Zr3Ti3Al4Ni2Rh12 (R3, no. 146) by ML-r2SCAN meta-GGA → unscreened plasma energy of free electrons 1.92 eV
VPd9Al2 (P4/mmm, no. 123) by ML-r2SCAN meta-GGA → unscreened plasma energy of free electrons 3.30 eV
Ti3PdAl3Si2 (P-62m, no. 189) by ML-r2SCAN meta-GGA → unscreened plasma energy of free electrons 2.32 eV
Mg2In8Al (C2/m) by ML-r2SCAN meta-GGA → unscreened plasma energy of free electrons 7.18 eV
Sc5Al3GaB4Ir6 (Pm, no. 6) by ML-r2SCAN meta-GGA → unscreened plasma energy of free electrons 2.68 eV
Zn6Cu2IrAu3 (Cmcm) by ML-r2SCAN meta-GGA → unscreened plasma energy of free electrons 5.99 eV
Si3Zn2Al3 (P-1, no. 2) by ML-r2SCAN meta-GGA → unscreened plasma energy of free electrons 6.10 eV
Ba8AsN2 (C2/m, no. 12) by ML-r2SCAN+rVV10 → unscreened plasma energy of free electrons 1.23 eV
Y2Rh2Co3 (Cmcm, no. 63) by ML-r2SCAN meta-GGA → unscreened plasma energy of free electrons 2.58 eV
Ga2LiW (F-43m, no. 216) by ML-r2SCAN meta-GGA → unscreened plasma energy of free electrons 5.33 eV
ThRuIn (P-62m) by ML-r2SCAN meta-GGA → unscreened plasma energy of free electrons 3.10 eV
Pt5Ga6Al (Immm, no. 71) by ML-r2SCAN meta-GGA → unscreened plasma energy of free electrons 5.16 eV